{"compound": "Y9Ti5V10", "space_group": "I4/mcm, #140", "system": "interchange of one Y atom and one V atom, charge: 0", "method": "ML-DFT-r2SCAN", "site-exchange energy for two neighboring atoms [eV]": 1.17}
{"compound": "Y7LaO12", "space_group": "C2/c, #15", "system": "interchange of one La atom and one Y atom, charge: 0", "method": "ML-DFT-r2SCAN", "site-exchange energy for two neighboring atoms [eV]": -0.04}
{"compound": "BaCa2Pd2Pt7", "space_group": "R-3m, #166", "system": "interchange of one Pd atom and one Pt atom, charge: 0", "method": "ML-DFT-r2SCAN", "site-exchange energy for two neighboring atoms [eV]": 0.28}
{"compound": "La3Mn2Ta3O14", "space_group": "R-3m", "system": "La and Mn on each other's sites, charge: 0", "method": "ML-r2SCAN+U", "site-exchange energy for two neighboring atoms [eV]": 0.78}
{"compound": "Zn3Ga", "space_group": "I4/mmm, #139", "system": "interchange of one Ga atom and one Zn atom, charge: 0", "method": "ML-DFT-r2SCAN", "site-exchange energy for two neighboring atoms [eV]": 0.07}
{"compound": "C9H11O3N", "space_group": "P1, #1", "system": "interchange of one H atom and one O atom, charge: 0", "method": "ML-r2SCAN+rVV10", "site-exchange energy for two neighboring atoms [eV]": 1.17}
{"compound": "Gd2ZrP7Ir3Pd2", "space_group": "P-31m, #162", "system": "interchange of one Ir atom and one P atom, charge: 0", "method": "ML-DFT-r2SCAN", "site-exchange energy for two neighboring atoms [eV]": 2.39}
{"compound": "TiV2O7", "space_group": "Pa-3", "system": "Ti and V on each other's sites, charge: 0", "method": "ML-DFT-r2SCAN", "site-exchange energy for two neighboring atoms [eV]": 1.49}
{"compound": "Sc3Zn4Ga2", "space_group": "C2/m, #12", "system": "interchange of one Ga atom and one Sc atom, charge: 0", "method": "ML-DFT-r2SCAN", "site-exchange energy for two neighboring atoms [eV]": 2.27}
{"compound": "Hf6Pd7Ga16", "space_group": "Fm-3m, #225", "system": "interchange of one Ga atom and one Pd atom, charge: 0", "method": "ML-DFT-r2SCAN", "site-exchange energy for two neighboring atoms [eV]": 0.63}
{"compound": "NiNbO4", "space_group": "C2/m, #12", "system": "interchange of one Ni atom and one Nb atom, charge: 0", "method": "ML-r2SCAN+U", "site-exchange energy for two neighboring atoms [eV]": 1.09}
{"compound": "Zr2Fe4Si5", "space_group": "R-3m", "system": "Fe and Zr on each other's sites, charge: 0", "method": "ML-DFT-r2SCAN", "site-exchange energy for two neighboring atoms [eV]": 2.81}
{"compound": "La15Ni8O32", "space_group": "Cm, #8", "system": "interchange of one Ni atom and one La atom, charge: 0", "method": "ML-r2SCAN+U", "site-exchange energy for two neighboring atoms [eV]": 3.43}
{"compound": "CaMg2N2", "space_group": "P-3m1, #164", "system": "interchange of one Mg atom and one Ca atom, charge: 0", "method": "ML-DFT-r2SCAN", "site-exchange energy for two neighboring atoms [eV]": 2.20}
{"compound": "In4Ga3AgTe2S9", "space_group": "I-4, #82", "system": "interchange of one In atom and one Ga atom, charge: 0", "method": "ML-r2SCAN+rVV10", "site-exchange energy for two neighboring atoms [eV]": 0.11}
{"compound": "SrZnBi2", "space_group": "I4/mmm, #139", "system": "interchange of one Bi atom and one Zn atom, charge: 0", "method": "ML-r2SCAN+rVV10", "site-exchange energy for two neighboring atoms [eV]": 2.24}
{"compound": "AgInO2", "space_group": "R-3m", "system": "Ag and In on each other's sites, charge: 0", "method": "ML-DFT-r2SCAN", "site-exchange energy for two neighboring atoms [eV]": 3.99}
{"compound": "KGaF4", "space_group": "C2/c", "system": "Ga and K on each other's sites, charge: 0", "method": "ML-DFT-r2SCAN", "site-exchange energy for two neighboring atoms [eV]": 3.77}
{"compound": "La2MnO2Se2", "space_group": "Cmc21, #36", "system": "interchange of one Se atom and one Mn atom, charge: 0", "method": "ML-DFT-r2SCAN", "site-exchange energy for two neighboring atoms [eV]": 5.13}
{"compound": "Be2As2O7", "space_group": "Cmmm, #65", "system": "interchange of one Be atom and one As atom, charge: 0", "method": "ML-DFT-r2SCAN", "site-exchange energy for two neighboring atoms [eV]": 2.14}
{"compound": "In2Ga2AsP3", "space_group": "C2, #5", "system": "interchange of one Ga atom and one As atom, charge: 0", "method": "ML-r2SCAN+rVV10", "site-exchange energy for two neighboring atoms [eV]": 2.08}
{"compound": "Zr3BSe3", "space_group": "P21/m, #11", "system": "interchange of one Zr atom and one Se atom, charge: 0", "method": "ML-DFT-r2SCAN", "site-exchange energy for two neighboring atoms [eV]": 6.93}
{"compound": "YCu2ScO2Se2", "space_group": "Pnma", "system": "Cu and Sc on each other's sites, charge: 0", "method": "ML-DFT-r2SCAN", "site-exchange energy for two neighboring atoms [eV]": 3.06}
{"compound": "Ag2Sc2TiSe6", "space_group": "P-31m", "system": "Sc and Ti on each other's sites, charge: 0", "method": "ML-DFT-r2SCAN", "site-exchange energy for two neighboring atoms [eV]": 0.19}
{"compound": "VNi2Ag3W7", "space_group": "P3m1, #156", "system": "interchange of one Ag atom and one Ni atom, charge: 0", "method": "ML-DFT-r2SCAN", "site-exchange energy for two neighboring atoms [eV]": 0.16}
{"compound": "Na3MgTaO5", "space_group": "P-1, #2", "system": "interchange of one Ta atom and one Na atom, charge: 0", "method": "ML-DFT-r2SCAN", "site-exchange energy for two neighboring atoms [eV]": 2.84}
{"compound": "Ga12O17S", "space_group": "Cm, #8", "system": "interchange of one Ga atom and one S atom, charge: 0", "method": "ML-DFT-r2SCAN", "site-exchange energy for two neighboring atoms [eV]": 5.61}
{"compound": "MgZnS2", "space_group": "P3m1", "system": "Zn and Mg on each other's sites, charge: 0", "method": "ML-DFT-r2SCAN", "site-exchange energy for two neighboring atoms [eV]": -0.10}
{"compound": "NaW2SbO8", "space_group": "P-1, #2", "system": "interchange of one W atom and one Sb atom, charge: 0", "method": "ML-DFT-r2SCAN", "site-exchange energy for two neighboring atoms [eV]": 3.19}
{"compound": "ZnPtCrO3", "space_group": "P-43m, #215", "system": "interchange of one Cr atom and one Zn atom, charge: 0", "method": "ML-r2SCAN+U", "site-exchange energy for two neighboring atoms [eV]": 1.54}
{"compound": "ReMnGe2", "space_group": "P21/c, #14", "system": "interchange of one Re atom and one Ge atom, charge: 0", "method": "ML-DFT-r2SCAN", "site-exchange energy for two neighboring atoms [eV]": 2.37}
{"compound": "Pd2NiSe", "space_group": "Pnma, #62", "system": "interchange of one Se atom and one Ni atom, charge: 0", "method": "ML-r2SCAN+rVV10", "site-exchange energy for two neighboring atoms [eV]": 2.20}